Ga(010) on YOF(0001) (rhombohedral oxyfluoride structure) | ML-r2SCAN+rVV10 with HSE06 band edges | electron barrier: 3.15 eV
Au (001) on a MgCO3 (10−14) substrate | ML-r2SCAN+rVV10 with HSE06 band edges | electron barrier: 3.32 eV
Ir (001) on a corundum-type Ga2O3 (0001) substrate | ML-r2SCAN+rVV10 with HSE06 band edges | electron barrier: 1.94 eV
Ni (111) on a diamond-type C (111) substrate | ML-r2SCAN+rVV10 with HSE06 band edges | electron barrier: 3.97 eV
Pd (111) on a zinc blende-type SiC (110) substrate | ML-r2SCAN+rVV10 with HSE06 band edges | electron barrier: 0.89 eV
Pb (111) on a CaMoO4 (001) substrate | ML-r2SCAN+rVV10 with HSE06 band edges | electron barrier: 0.51 eV
CuPd(110) on HfO2(110) (polar orthorhombic hafnia structure) | ML-r2SCAN+rVV10 with HSE06 band edges | electron barrier: 3.21 eV
Bi(0001) on KBr(001) (rock salt structure) | ML-r2SCAN+rVV10 with HSE06 band edges | electron barrier: 2.82 eV
Re (0001) on an Y2O3 (110) substrate | ML-r2SCAN+rVV10 with HSE06 band edges | electron barrier: 2.15 eV
Hf (0001) on a CaTiO3 (001) substrate | ML-r2SCAN+rVV10 with HSE06 band edges | electron barrier: -0.03 eV
Cu3Au (111) on a NaF (001) substrate | ML-r2SCAN+rVV10 with HSE06 band edges | electron barrier: 4.28 eV
Ga (010) on a Li3PO4 (110) substrate | ML-r2SCAN+rVV10 with HSE06 band edges | electron barrier: 4.93 eV
Pt (111) on a CaO (001) substrate | ML-r2SCAN+rVV10 with HSE06 band edges | electron barrier: 3.37 eV
Nb (110) on a Ta2O5 (100) substrate | ML-r2SCAN+rVV10 with HSE06 band edges | electron barrier: 0.85 eV
Al (111) on a KCl (001) substrate | ML-r2SCAN+rVV10 with HSE06 band edges | electron barrier: 2.68 eV
Re(0001) on Y2SiO5(−111) (X2 oxyorthosilicate structure) | ML-r2SCAN+rVV10 with HSE06 band edges | electron barrier: 2.85 eV
Pt (001) on an YAlO3 (001) substrate | ML-r2SCAN+rVV10 with HSE06 band edges | electron barrier: 4.24 eV
Ru (0001) on a TeO2 (101) substrate | ML-r2SCAN+rVV10 with HSE06 band edges | electron barrier: 1.83 eV
Sn (100) on a LiCl (001) substrate | ML-r2SCAN+rVV10 with HSE06 band edges | electron barrier: 4.02 eV
Fe(110) on HfO2(001) (baddeleyite structure) | ML-r2SCAN+rVV10 with HSE06 band edges | electron barrier: 1.64 eV
Pt3Sn (111) on a CaF2 (110) substrate | ML-r2SCAN+rVV10 with HSE06 band edges | electron barrier: 4.92 eV
Fe (110) on a polar orthorhombic hafnia-type HfO2 (110) substrate | ML-r2SCAN+rVV10 with HSE06 band edges | electron barrier: 2.41 eV
Cd (0001) on a HfGeO4 (001) substrate | ML-r2SCAN+rVV10 with HSE06 band edges | electron barrier: 1.26 eV
Ni (001) on a CaZrO3 (001) substrate | ML-r2SCAN+rVV10 with HSE06 band edges | electron barrier: 1.85 eV
Pt(111) on LaAlO3(10−14) (rhombohedral perovskite structure) | ML-r2SCAN+rVV10 with HSE06 band edges | electron barrier: 2.38 eV
Re(0001) on PbWO4(001) (scheelite structure) | ML-r2SCAN+rVV10 with HSE06 band edges | electron barrier: 1.53 eV
Pb (111) on a LaAlO3 (10−10) substrate | ML-r2SCAN+rVV10 with HSE06 band edges | electron barrier: 1.59 eV
NiAl (110) on a ZnO (10−10) substrate | ML-r2SCAN+rVV10 with HSE06 band edges | electron barrier: -0.05 eV
Ni (111) on a CaTiO3 (100) substrate | ML-r2SCAN+rVV10 with HSE06 band edges | electron barrier: 0.24 eV
K (110) on a ZnF2 (110) substrate | ML-r2SCAN+rVV10 with HSE06 band edges | electron barrier: 0.22 eV
Cr (110) on a zinc blende-type SiC (110) substrate | ML-r2SCAN+rVV10 with HSE06 band edges | electron barrier: 0.51 eV
Bi(0001) on Sn-ended SrSnO3(010) (orthorhombic perovskite structure) | ML-r2SCAN+rVV10 with HSE06 band edges | electron barrier: 1.00 eV